Machine-learning estimates, not calculations

crystal	functional	remark	work of separation [J/m^2]
rhombohedral BaTiO3(11-20) with a rhombohedral perovskite LaCuO3(10-14) overlayer	ML-predicted r2SCAN+rVV10	this method failed a lab check: work of separation	2.75
hexagonal Ti2AlC(0001) with a hexagonal NdGa2(0001) overlayer	ML-predicted r2SCAN+rVV10	-	3.72
Mo-terminated A15-structured Mo3Si(110)/Ta(110) interface	ML-predicted r2SCAN+rVV10	this method has passed no lab check, and failed one on pairs that react	4.87
cubic BaF2(110) with a tetragonal AcOCl(001) overlayer	ML-predicted r2SCAN+rVV10	-	0.55